Neural-network predictions for known or invented materials.

We ran ML-r²SCAN on Ir$_2$FeLa$_4$ in R-3m, rhombohedral and found that its elastic constant (C11) is 83 GPa.